a-Ta0.34Pb0.3Hf0.21Zr0.15O1.87 by ML-r2SCAN (remark: a learned potential made the glass) → static relative permittivity ε_r 21